Estimates, from a fitted model

# ML-estimated formation enthalpy [eV/atom]; ML-estimated Debye temperature [K]; ML-estimated compression modulus [GPa]; ML-estimated atomic volume [Å³/atom]; ML-estimated shear modulus [GPa]
copper(II) iodide, -0.23 130 17.6 32.1 8.8
Cr2S4O11, -1.58 360 28.3 13.92 22.1
Co2C6 (P21/c), 0.34 750 191 8.81 112
PtIn, -0.55 230 138 19.33 49.4
Ni3SiTi2, -0.64 470 185 12.68 88
CrAg2S4, -0.35 190 29.0 21.5 11.8
CuO6, -0.06 270 14.9 13.16 12.1
LiH2ClO3, -0.77 320 19.2 11.59 10.6
Si0.5Ge0.5O2.051H0.102, -2.47 460 55 12.91 36.6
Cs2LiErCl6, -2.50 190 23.0 28.7 12.1
Ti5O2, -1.70 500 178 13.06 75
TiInCo2, -0.35 390 161 13.90 75
Al3Cu7, -0.21 400 132 12.80 57
tellurium tetrabromide, -0.39 110 10.4 35.4 5.6
Sm3TaO7, -3.67 420 143 13.94 79
yttrium(III) telluride, -1.61 210 39.1 33.5 22.4